Estimated by a model fitted to DFT

{"compound": "CuAu-I ordered InGaAs2", "system": "substitutional Al on the In sublattice paired with a Ge atom occupying an In site, an ordered alloy", "method": "estimated HSE06", "complex binding energy, Al_In(0) + Ge_In(+1) → Al_In–Ge_In(+1) [eV]": -0.08}
{"compound": "rock-salt MgO", "system": "V_Mg-Cl_i complex", "method": "ML-HSE06", "defect-pair binding energy for v_Mg(-2) + Cl_i(-1) → v_Mg–Cl_i(-3) [eV]": 0.11}
{"compound": "bulk 2H-WS2", "system": "Nb_W-Sc_W pair", "method": "estimated HSE06", "binding energy (attraction positive) for Nb_W(-1) + Sc_W(-2) → Nb_W–Sc_W(-3) [eV]": -1.1}
{"compound": "diamond", "system": "Te on the C sublattice paired with a single Si atom replacing C at nearest-neighbour distance", "method": "ML-predicted HSE06", "binding energy, neutral complex from neutral partners [eV]": -0.88}
{"compound": "low quartz (SiO2)", "system": "V_O vacancy beside Na on the Si site", "method": "estimated HSE06", "binding energy (positive if they attract) (Na_Si(+1) + v_O(+2) → Na_Si–v_O(+3)) [eV]": 2.26}
{"compound": "alpha-Al₂O₃", "system": "complex formed by a substitutional Y impurity at the Al site and interstitial vanadium", "method": "surrogate DFT-HSE06", "binding energy of the complex (positive if bound) for EF at midgap [eV]": 0.24}
{"compound": "wurtzite AlN", "space_group": "P63mc", "system": "interstitial C next to interstitial vanadium (V, which isn't a vacancy)", "method": "estimated HSE06", "Eb (isolated defects minus complex) for neutral defects [eV]": 3.77}
{"compound": "4H-SiC", "system": "In substituting for Si with O on the C sublattice as its nearest neighbour", "method": "ML-estimated HSE06", "energy released by the reaction In_Si(-1) + O_C(+2) → In_Si–O_C(+1) [eV]": 2.05}
{"compound": "ZrSiO4", "space_group": "I41/amd", "system": "Ba on Zr's site next to interstitial vanadium (V, which isn't a vacancy)", "method": "ML-predicted HSE", "binding energy (positive if they attract) (Ba_Zr(-1) + vanadium_i(+3) → Ba_Zr–vanadium_i(+2)) [eV]": 1.95}
{"compound": "A-type La2O3", "system": "interstitial Ni directly beside the F interstitial", "method": "ML-HSE06", "binding energy for all-neutral constituents [eV]": 2.38}
{"compound": "zinc-blende GaAs", "space_group": "F-43m", "system": "Cl at a site normally held by As paired with the Si_Ga substitutional defect at nearest-neighbour distance", "method": "ML-predicted HSE06", "binding energy (Fermi level at the valence band's top) [eV]": -0.8}
{"compound": "monoclinic HfO2", "system": "extra Be atom between lattice sites with Se on the O sublattice as its nearest neighbour", "method": "estimated HSE06", "binding energy, neutral complex from neutral partners [eV]": 0.47}
{"compound": "ZB InP", "system": "nearest-neighbor pair of a C_i interstitial and a P vacancy", "method": "ML-predicted HSE06", "binding energy (Fermi level at mid-gap) [eV]": 1.97}
{"compound": "bixbyite Y2O3", "system": "complex of a Ca atom occupying an Y site and Cd in place of one Y atom", "method": "ML-predicted HSE06", "binding energy for Ca_Y(-1) + Cd_Y(-1) → Ca_Y–Cd_Y(-2) [eV]": -0.14}
{"compound": "rutile SnO2", "system": "substitutional barium on the tin sublattice paired with magnesium replacing a tin atom", "method": "ML-predicted HSE06", "binding energy (positive if they attract) (Ba_Sn(0) + Mg_Sn(-1) → Ba_Sn–Mg_Sn(-1)) [eV]": 1.86}
{"compound": "diamond-cubic Ge", "space_group": "Fd-3m", "system": "S_Ge-Li_i complex", "method": "ML-predicted HSE06", "binding energy (positive if they attract) (Fermi level at the valence band's top) [eV]": -0.13}
{"compound": "zinc-blende SiGe", "space_group": "F-43m", "system": "oxygen interstitial beside a Cu_i interstitial, an ordered alloy", "method": "ML-HSE06", "Fermi-level-dependent binding energy at the valence band's top [eV]": 0.33}
{"compound": "beta-Si3N4", "system": "one Fe atom in place of a host Si atom and one Ge atom in place of a host Si atom on neighbouring sites", "method": "surrogate HSE06", "stabilization energy of the pair in Fe_Si(-2) + Ge_Si(0) → Fe_Si–Ge_Si(-2) [eV]": 0.01}
{"compound": "quartz-type GeO2", "system": "La_Ge substitutional defect as a nearest neighbour of substitutional Ti on the Ge site", "method": "ML-HSE06", "pair binding energy for a Fermi level at the conduction band's bottom [eV]": 0.17}
{"compound": "cubic BAs", "space_group": "F-43m", "system": "Ta replacing a B atom beside Mg replacing a B atom", "method": "ML-HSE06", "binding energy for Mg_B(-1) + Ta_B(+2) → Mg_B–Ta_B(+1) [eV]": 0.86}
{"compound": "HfZrO4", "space_group": "Pc", "system": "1NN complex of a single La atom replacing Zr with P at a site normally held by O, an ordered alloy", "method": "estimated HSE06", "binding energy (Fermi level at the conduction band's bottom) [eV]": -0.15}
{"compound": "bixbyite In2O3", "system": "complex of magnesium on the indium site and a manganese atom occupying an indium site", "method": "ML-predicted HSE06", "binding energy (positive if they attract) (Fermi level at mid-gap) [eV]": 0.51}
{"compound": "zinc-blende BN", "system": "K interstitial beside an extra, interstitial C atom", "method": "ML-estimated HSE06", "reaction energy gain for C_i(-1) + K_i(+1) → C_i–K_i(0) [eV]": 1.94}
{"compound": "beta-gallium(III) oxide", "system": "sulfur substitutional on oxygen next to a vanadium interstitial", "method": "surrogate HSE06", "binding energy (positive if they attract) (Fermi level at mid-gap) [eV]": -0.06}